Estimates from a network trained on simulations for materials that may not exist.

ML-r²SCAN gives a Co3W gate on a-SiO2 (remark: a learned potential made the glass) an unrelaxed W_sep of 1.1 J/m².
ML-r²SCAN gives the potassium rubidium lead fluoride KRbPbF4 in I4mm, No. 107 a me* of 0.7 m_0.
ML-r2SCAN+rVV10 predicts that the dysprosium lutetium oxide DyLuO3 in Pnma, No. 62 (remark: without LO-TO splitting) has a highest phonon wavenumber at q = 0 (without LO–TO splitting) of 656 cm⁻¹.
ML-HSE06+SOC gives a Mg0.125Cd0.125Zn0.75O/ZnO heterostructure, coherently strained to (0001)-oriented GaN (remark: this method failed a lab check) a conduction band offset (ZnO relative to Mg0.125Cd0.125Zn0.75O) of 0.2 eV.
ML-r2SCAN+rVV10 gives the niobium thallium molybdenum oxide Nb7Tl3Mo3O31 in P21/c, No. 14 a predicted band-gap energy of 1.9 eV.
ML-r2SCAN+rVV10 predicts that a two-layer TaTe2Cl2 slab (remark: this method failed a lab check) has a work of separation of 0.25 J/m².
an ML model of a dielectric-dependent hybrid+SOC gives a β-(AlxIn1−x)2O3 (x = 0.75)/β-(AlxGa1−x)2O3 (x = 0.375) heterostructure, coherently strained to (010)-oriented β-Al1.25Ga0.75O3 (remark: this method failed a lab check) a conduction band offset (β-Al0.75Ga1.25O3 relative to β-Al1.5In0.5O3) of 0.1 eV.
ML-r2SCAN+rVV10 with HSE06 band edges predicts that Pm-3m CsBr(110) on P-4m2 CdZnTe2(100) [zincblende (110)], fit 3 has a valence band offset (CsBr relative to CdZnTe2) of -2.1 eV.
ML-r²SCAN gives molybdenum-tungsten amorphous alloy (50 at.% Mo and 50 at.% W) (remark: a learned potential made the glass) a ΔE_form of 0.4 eV per atom.
ML-r²SCAN predicts that RbH2PO4 in I-42d has a mean linear CTE at 300 K of 22 10⁻⁶/K.
ML-r2SCAN+rVV10 with HSE06 band edges gives lithium substituting for cadmium in ordered Mg0.5Cd0.5Se in P3m1, No. 156 (remark: further charges may be stable) a transition level ε(0/-) measured from the VBM of 0.5 eV.
ML-r2SCAN with hybrid band edges gives a-Al2Zn2O5 on a Ge substrate (remark: a learned potential made the glass; this method failed a lab check) a ΔEc (Al2Zn2O5 relative to Ge) of 1.4 eV.
ML-r2SCAN+rVV10 gives a (110) slab of Cs2HgAsBr6 in Fm-3m, No. 225 a work function of 5.0 eV.
ML-r2SCAN+rVV10 predicts that the silver zinc indium selenide AgZn2InSe4 in P3m1, No. 156 has a ΔEf of -0.6 eV per atom.
ML-r2SCAN, quasi-harmonic to first order gives Sc3Ag3Sb4 in I-43d a r²SCAN orientation-averaged coefficient of linear thermal expansion at 300 K of 17 10⁻⁶/K.
ML-r²SCAN predicts that CsRh(SeO4)2 in P-3, No. 147 has a static k value of 6.5.